Approximate values from a learned model for real and hypothetical materials

tetragonal Ho₂TaPt₉ (No. 123)
functional: ML-r2SCAN
smallest principal Drude plasma energy ħω_p: 3.0 eV

orthorhombic FrRuCu₂ (No. 63)
functional: ML-r2SCAN
smallest principal Drude plasma energy ħω_p: 1.0 eV

rhombohedral SrTi₂Mg₂In₂ (No. 166)
functional: ML-r2SCAN
smallest principal Drude plasma energy ħω_p: 1.2 eV

Zr5MoRu4 (P4/mmm)
functional: ML-r2SCAN
smallest principal Drude plasma energy ħω_p: 4.0 eV